Surrogate-model predictions

- wurtzite GaN in P63mc, interstitial K next to interstitial N: estimated HSE (remark: shallow levels aren't counted) E(2+/1+) - E_VBM 1.16 eV